LiPdIn2 in No. 225, (331) surface
functional: ML-DFT (r2SCAN)
surface energy: 0.75 J/m²

GeSi2S6 in No. 43, (131) surface
functional: ML-r²SCAN+rVV10
surface energy: 0.56 J/m²

SnPt2Mg in No. 62, (100) surface
functional: ML-DFT (r2SCAN)
surface energy: 1.06 J/m²

C17H10N2O4 in No. 2, (001) surface
functional: ML-r²SCAN+rVV10
surface energy: 0.12 J/m²

ordered Cu2Hg0.6Cd0.4GeS4 in No. 5, (110) surface
functional: ML-DFT (r2SCAN)
surface energy: 0.43 J/m²

Ag2ZrS3 in C2/m, (20-1) surface
functional: ML-r²SCAN+rVV10
surface energy: 0.47 J/m²

Ca2TiO4 in No. 14, (100) surface
functional: ML-DFT (r2SCAN)
surface energy: 0.89 J/m²

Sc6GeC2S3 in C2/m, (110) surface
functional: ML-DFT (r2SCAN)
surface energy: 1.19 J/m²

CuSbS2 in No. 15, (101) surface
functional: ML-r²SCAN+rVV10
surface energy: 0.39 J/m²

MgHf5Ru6 in Immm, (121) surface
functional: ML-DFT (r2SCAN)
surface energy: 2.62 J/m²

Mg2InAsN4 in No. 31, (010) surface
functional: ML-DFT (r2SCAN)
surface energy: 1.34 J/m²

TaCo5C3 in No. 12, (021) surface
functional: ML-DFT (r2SCAN)
surface energy: 2.02 J/m²